# Output of a DFT surrogate (not calculations)

With ML-r2SCAN+U, we obtain for thallium molybdenum fluoride (Tl₂MoF₆) [P3̄m1] a mean electron effective mass of 20.4 electron masses. With ML-r2SCAN+U, we obtain for iron molybdenum oxide (Fe₁₁MoO₂₄) [P1] a mean electron effective mass of 5.1 electron masses. With ML-r2SCAN+U, we obtain for BeAl2In2NiO8 [R-3m] a mean electron effective mass of 0.36 electron masses. Calculations on cesium chromium cadmium selenide (CsCrCdSe₃) [P4₁2₁2] with ML-r2SCAN+rVV10 yield a mean electron effective mass of 3.8 electron masses. With ML-r2SCAN+U, we obtain for silver bismuth copper fluoride (AgBiCu₂F₈) [Cmmm] a mean electron effective mass of 9.0 electron masses. Calculations on gallium iridium chloride (GaIrCl₆) [P1] with ML-r2SCAN+rVV10 yield a mean electron effective mass of 3.8 electron masses. Calculations on SrSi₄O₉ [Ama2] (carriers: electrons) with ML-HSE06 with spin-orbit coupling where it matters, over all directions yield a mean electron effective mass of 0.52 electron masses. Calculations on aluminum antimonide (AlSb₂) [P2₁/c] with ML-r2SCAN+rVV10 yield a mean electron effective mass of 0.33 electron masses. With ML-r2SCAN+rVV10, we obtain for Zn3TeI4 [I-4m2] a mean electron effective mass of 0.28 electron masses. Calculations on TeO₃ [Pm3̄m] with ML-DFT (r2SCAN) yield a mean electron effective mass of 0.239 electron masses. Calculations on Cr₄PbSi₈O₂₂ [P1] with ML-r2SCAN+U yield a mean electron effective mass of 11.3 electron masses. Calculations on AcKSeS [R3m] with ML-r2SCAN+rVV10 yield a mean electron effective mass of 0.59 electron masses. With ML-DFT (r2SCAN), we obtain for barium copper hydride (Ba₃Cu₂H₈) [R3̄m] a mean electron effective mass of 0.73 electron masses. Calculations on Fr2NaRuF6 [P-3m1] with ML-r2SCAN+rVV10 yield a mean electron effective mass of 33 electron masses. With ML-r2SCAN+U, we obtain for CsV₃Se₂O₁₄H₆ [R3̄m] a mean electron effective mass of 5.9 electron masses. With ML-DFT (r2SCAN), we obtain for PtCa₈Ge₁₅O₄₀ [P2] a mean electron effective mass of 0.94 electron masses. Calculations on AgBiUS4 [Imma] with ML-r2SCAN+rVV10 yield a mean electron effective mass of 5.9 electron masses. With ML-r2SCAN+rVV10, we obtain for Tl₄AtCl₃ [Cmmm] a mean electron effective mass of 0.31 electron masses. Calculations on LuBa₂LiH₄O₂ [P4/mmm] with ML-DFT (r2SCAN) yield a mean electron effective mass of 0.61 electron masses. With ML-r2SCAN+rVV10, we obtain for BAsO3Se [P-1] a mean electron effective mass of 1.07 electron masses. With ML-HSE06 with spin-orbit coupling where it matters, over all directions, we obtain for Al₂SrSiN₄ [Pc] a mean electron effective mass of 0.42 electron masses. With ML-r2SCAN+rVV10, we obtain for KSiSe₃ [P1̄] a mean electron effective mass of 0.76 electron masses. Calculations on yttrium silver molybdenum oxide (YAgMo₂O₈) [I4̄m2] with ML-DFT (r2SCAN) yield a mean electron effective mass of 1.12 electron masses. With ML-DFT (r2SCAN), we obtain for CdNb2O6 [Pnma] a mean electron effective mass of 1.73 electron masses.